Estimated by a model fitted to DFT

Mg on Si's site next to interstitial F in 4H-SiC (space group P63mc) was studied in ML-estimated hybrid DFT (HSE06) (remark: shallow levels aren't counted), where its (−1/−3) transition level above the valence band equals 2.28 eV.
The Fe–Fe complex (FeZr–FeZr) in zircon-type O₄SiZr was studied in ML-estimated hybrid DFT (HSE06) (remark: shallow levels aren't counted), where its (−3/−4) transition level above the valence band equals 5.08 eV.
Mo on Al's site next to Ti on Al's site in α-Al2O3 (space group R-3c) was studied in ML-estimated hybrid DFT (HSE06) (remark: shallow levels aren't counted), where its (+1/0) donor level above the valence band equals 4.23 eV.
Within estimated hybrid DFT (HSE06), N on Se's site next to interstitial Cr in 2H-WSe2 (space group P63/mmc) (remark: shallow levels aren't counted) is found to have a (+1/0) donor level above the valence band of 1.24 eV.
Within ML-hybrid DFT (HSE06), the Nb–O complex (Nb_Ge–Oᵢ) in tetragonal GeO₂ (remark: shallow levels aren't counted) is found to have a (+1/−1) transition level above the valence band of 2.39 eV.
Te on N's site next to interstitial H in wurtzite GaN (space group P63mc) was studied in surrogate hybrid DFT (HSE06) (remark: shallow levels aren't counted), where its (+2/0) transition level above the valence band equals 2.15 eV.
The As–Cu complex (As_Si–Cuᵢ) in alpha-quartz O₂Si (space group No. 154) was studied in ML-predicted hybrid DFT (HSE06) (remark: shallow levels aren't counted), where its (+3/+2) triple donor level above the valence band equals 0.39 eV.
Within estimated hybrid DFT (HSE06), Mg on Ti's site next to Nb on Ti's site in rutile TiO2 (space group P42/mnm) (remark: shallow levels aren't counted) is found to have a (+1/−1) transition level above the valence band of 0.41 eV.
Within ML-predicted hybrid DFT (HSE06), a Ti atom occupying a B lattice site neighboring vanadium at an interstitial site in h-BN (space group No. 194) (remark: shallow levels aren't counted) is found to have a (+2/+1) double donor level above the valence band of 1.72 eV.
Within ML-predicted hybrid DFT (HSE06), the H–Hf complex (Hᵢ–Hfᵢ) in baddeleyite-type HfO₂ (remark: shallow levels aren't counted) is found to have a (0/−1) acceptor level above the valence band of 5.13 eV.
The vacancy–Ga complex (V_O–Gaᵢ) in monoclinic Ga₂O₃ was studied in ML-hybrid DFT (HSE06) (remark: shallow levels aren't counted), where its (+1/−1) transition level above the valence band equals 4.18 eV.
B on Si's site next to Na on Si's site in β-Si3N4 (space group P63/m) was studied in ML-predicted hybrid DFT (HSE06) (remark: shallow levels aren't counted), where its (−3/−4) transition level above the valence band equals 3.63 eV.